At the ML-r2SCAN+rVV10 with HSE06 band edges level, P21/c Pb2O3(100) covered by Pmc21 ScAlN2(010) [wurtzite (10-10)] shows a valence-band edge of ScAlN2 above that of Pb2O3 of 0.37 eV.